Estimated by a model fitted to DFT

Task: estimate the ML-predicted r2SCAN+rVV10 result for a film of Ru(10-11) (P63/mmc) on SrMg(100) (Pm-3m).
Answer: work of separation per unit area 2.89 J/m²

Q: What does ML-predicted r2SCAN+rVV10 give for a film of AgCd2GaS4(100) (Pmn21) on MoS2(0001) (P63/mmc)?
A: The work of separation per unit area is 0.29 J/m².

Task: estimate the ML-predicted r2SCAN+rVV10 result for a film of V3Si(100) (Pm-3n) on Co2FeAl(111) (Fm-3m).
Answer: work of separation per unit area 4.96 J/m²

Task: estimate the ML-predicted r2SCAN+rVV10 result for a film of ScPd3(100) (Pm-3m) on NiAl(110) (Pm-3m).
Answer: work of separation per unit area 3.57 J/m²

Q: What does ML-predicted r2SCAN+rVV10 give for a film of Ir2P(111) (Fm-3m) on Al(100) (Fm-3m)?
A: The work of separation per unit area is 3.85 J/m².

Q: What does ML-predicted r2SCAN+rVV10 give for a film of TaAs2(20-1) (C2/m) on NiGe(001) (Pnma)?
A: The work of separation per unit area is 1.95 J/m².

Q: What does ML-predicted r2SCAN+rVV10 give for Pb(001) on top of Al-terminated Ta2AlC(0001) (remark: this method has passed no lab check, and failed one on pairs that react)?
A: The interface separation energy is 1.51 J/m².

Q: What does ML-predicted r2SCAN+rVV10 give for a film of BaBiO3(001) (C2/m) on ZrO2(101) (P42/nmc)?
A: The work of separation per unit area is 0.87 J/m².

Q: What does ML-predicted r2SCAN+rVV10 give for a film of TiNiSn(100) (F-43m) on Sr2In2O5(100) (Ima2)?
A: The work of separation per unit area is 3.66 J/m².

Q: What does ML-predicted r2SCAN+rVV10 give for Fm-3m Pt(110) on R-3c LaAlO3(11-20) (remark: this method failed a lab check: work of separation)?
A: The work of separation per unit area is 1.78 J/m².

Task: estimate the ML-predicted r2SCAN+rVV10 result for a film of BaMg2Sb2(10-11) (P-3m1) on MgSb2O6(100) (P42/mnm).
Answer: work of separation per unit area 0.97 J/m²

Task: estimate the ML-predicted r2SCAN+rVV10 result for a film of Ir(100) (Fm-3m) on ScNi2(100) (Fd-3m).
Answer: work of separation per unit area 4.97 J/m²